Estimated by a model fitted to DFT

monoclinic HfO2, complex of As substituting for Hf and a Li_i interstitial / ML-HSE06 / pair binding energy at total charge 0 0.71 eV
monoclinic ZrO2, substitutional La on the Zr site with the V_Zr defect as its nearest neighbour / ML-estimated HSE06 / binding energy (positive if they attract) (La_Zr(-1) + v_Zr(0) → La_Zr–v_Zr(-1)) 0.88 eV
zinc-blende GaAs, Mo_Ga-Ta_Ga complex / ML-estimated HSE06 / binding energy (positive if they attract) (Fermi level at the conduction band's bottom) 0.36 eV
In0.5Ga0.5As, with In and Ga in alternate (001) planes (the real alloy is mostly random), nearest-neighbour pair of an extra K atom between lattice sites and Re on the Ga sublattice / surrogate HSE06 / binding energy (positive if they attract) (Re_Ga(0) + K_i(+1) → Re_Ga–K_i(+1)) 0.17 eV
bixbyite In2O3, Ca on In's site next to W on In's site / ML-estimated HSE06 / energy gain upon Ca_In(-1) + W_In(+3) → Ca_In–W_In(+2) 1.35 eV
wurtzite BeO, substitutional Zr on the Be site directly beside Si occupying one Be site / ML-HSE06 / binding energy of the complex formed via Si_Be(+2) + Zr_Be(0) → Si_Be–Zr_Be(+2) 0.76 eV
fluorite CeO2, substitutional Al on the Ce sublattice next to a Ta_Ce substitution / estimated HSE06 / energy released by the reaction Al_Ce(-1) + Ta_Ce(+1) → Al_Ce–Ta_Ce(0) 0.51 eV
bixbyite Sc2O3, complex of B replacing a Sc atom and Mg replacing a Sc atom / surrogate HSE06 / defect-pair binding energy for B_Sc(+1) + Mg_Sc(0) → B_Sc–Mg_Sc(+1) 0.86 eV
α-Ge, extra Be atom between lattice sites directly beside the N_Ge substitutional defect / ML-predicted HSE06 / binding energy of the pair in charge state -1 1.87 eV
wurtzite AlN, interstitial C with As occupying one N site as its nearest neighbour / estimated HSE06 / complex binding energy for total charge +1 0.9 eV
HfSiO4 in I41/amd, B at a site normally held by Si paired with the Be_i defect at nearest-neighbour distance / surrogate HSE06 / Fermi-level-dependent binding energy at the valence band's top 0.23 eV
Si2N2O in Cmc21, Cl at a site normally held by N in the first coordination shell of the O-on-N substitution / ML-estimated HSE06 / binding energy, neutral complex from neutral partners 0.92 eV
theta-Al2O3 in C2/m, As substituting for Al paired with Mg substituting for Al at nearest-neighbour distance / estimated HSE06 / binding energy (Fermi level at mid-gap) 0.98 eV
alpha-quartz SiO2, Ge on Si's site next to Re on Si's site / ML-estimated HSE06 / binding energy for Ge_Si(0) + Re_Si(0) → Ge_Si–Re_Si(0) 0.13 eV
4H-SiC, nearest-neighbor pair of a vacant Si site and Se replacing a Si atom / ML-predicted HSE06 / binding energy with the Fermi level at the conduction band's bottom 1.96 eV
diamond (C), C vacancy and one Co atom in an interstitial position side by side / ML-estimated HSE06 / neutral complex dissociation energy 7.16 eV
wurtzite GaN in P63mc, nearest-neighbour configuration of Zn substituting for Ga and Mn occupying one Ga site / ML-predicted HSE06 / complex binding energy for total charge -1 0.2 eV
β-Ga2O3, Mg on Ga's site next to interstitial Ni / ML-HSE06 / binding energy (positive if they attract) (Mg_Ga(0) + Ni_i(+2) → Mg_Ga–Ni_i(+2)) 0.52 eV
bulk 2H-MoS2, first-neighbour pair formed by the Sb-on-Mo substitution and Cu at an interstitial site / ML-predicted HSE06 / neutral complex dissociation energy 1.71 eV
2H-WS2, 1NN complex of Zn substituting for W with a single Cl interstitial / ML-predicted HSE06 / binding energy for E_F pinned at mid-gap 1.75 eV
hexagonal La2O3, Ga on La's site next to Nb on La's site / ML-HSE06 / reaction energy gain for Ga_La(0) + Nb_La(0) → Ga_La–Nb_La(0) 0.32 eV
β-Si3N4 in P63/m, Li occupying one Si site with one Sn atom in place of a host Si atom as its nearest neighbour / ML-estimated HSE06 / binding energy with the Fermi level at mid-gap 0.1 eV
Hf0.5Zr0.5O2 in hafnia's polar orthorhombic form, with Hf and Zr in alternate (001) planes, nearest-neighbour pair of one Zn atom in place of a host Zr atom and the Si_Hf substitutional defect / ML-HSE06 / binding energy when E_F lies at mid-gap 0.62 eV
rhombohedral LaAlO3, tantalum on the aluminum site paired with zinc at a lanthanum site / estimated HSE06 / binding energy of the pair in charge state +2 0.44 eV